Estimates, from a fitted model

For each compound: ML-estimated thermal conductivity λ [W/(m K)]; ML-estimated highest Raman-active frequency [cm⁻¹]; ML-estimated bulk modulus B [GPa]; ML-estimated formation enthalpy [eV atom⁻¹]; ML-estimated T_m [K]
PtZnSb (space group F-43m) | 38 164 120 -0.48 1318
Cu3NbS3.34Se0.66 | 2.9 434 45 -0.69 1385
HGd(WO4)2 | 2.9 1391 110 -2.5 1397
Ag0.97Au0.03 | 360 174 110 0.00 1194
ErNbO4 | 2.9 816 180 -3.5 2079
Ba4NaFe2B8Cl3O18 | 2.6 1424 64 -2.7 1305
KGdTe3SeO12 | 1.5 860 56 -1.7 1125
Zr2Te3 | 4.5 220 58 -1.1 1782
RbHCl2 | 1.1 1354 14 -1.5 467
Mn2Ga3S6 | 4.3 405 47 -1.0 1389
AlSb3 | 12 260 46 -0.14 822
Tb3NbS7 | 0.9 414 76 -1.9 1786
BiP5O14 | 2.2 1321 50 -2.2 1008
As0.05P1.95TeO7 | 2.2 1199 42 -1.9 920
triclinic MoO8Ta2 (space group P1) | 2.8 1030 100 -2.6 1669
ordered Zn2Sn0.75Si0.25 | 23 238 61 0.00 685
Fe3Dy1.25In3.75O12 | 4.4 683 190 -2.1 1764
Pd3.75Rh1.25HgSe | 16 235 150 -0.20 1209
Eu2Zr(NCl)2 | 2.6 532 65 -2.1 1579
LiTiSb | 3.3 369 62 -0.60 1516
Y3N2 | 25 454 120 -1.6 2244
ZnSnP1.26As0.74 | 3.4 343 68 -0.29 1104
MgPBiS | 1.9 412 49 -0.70 1141
Sc0.95Lu0.05BO3 | 17 1280 170 -3.4 1880